## InBaF5 (P212121), (110) surface plane, from the bulk band edges
ML-hybrid DFT (HSE06) results
ionisation energy: 9.64 eV

## Al4CuAs3TeSe (Imm2), (051) surface plane, from the bulk band edges
ML-r2SCAN+rVV10 results
ionisation energy: 5.12 eV